ML estimates for possibly hypothetical materials (not simulated directly)

[ML-r2SCAN+U] Zn3Fe9O16 (zinc iron oxide) (Cc): predicted bandgap = 0.6 eV
[ML-DFT (r2SCAN)] Ba2Mg3Ga (R-3m): predicted bandgap = 0.0 eV
[ML-r2SCAN+rVV10] ClH4InO2(HPO4) (Pca21): predicted bandgap = 4.7 eV
[ML-r2SCAN+rVV10] (OF2)(PF5) (P21): predicted bandgap = 4.0 eV